Machine-learning estimates, not calculations

1. monoclinic Ga<sub>2</sub>Se<sub>3</sub> (010) grown on cubic SrN<sub>2</sub>O<sub>6</sub> (110): ML-r2SCAN+rVV10 ideal work of separation (W<sub>sep</sub>) 0.36 J m-2
2. orthorhombic Ni<sub>2</sub>Si (100) grown on trigonal GeO<sub>2</sub> (01-11): ML-r2SCAN+rVV10 (remark: this method failed a lab check: work of separation) ideal work of separation (W<sub>sep</sub>) 2.38 J m-2
3. cubic LaPt<sub>2</sub> (110) grown on orthorhombic CaZrO<sub>3</sub> (100): ML-r2SCAN+rVV10 (remark: this method failed a lab check: work of separation) ideal work of separation (W<sub>sep</sub>) 1.77 J m-2
4. cubic Ag (100) grown on cubic KTaO<sub>3</sub> (100): ML-r2SCAN+rVV10 (remark: this method failed a lab check: work of separation) ideal work of separation (W<sub>sep</sub>) 0.45 J m-2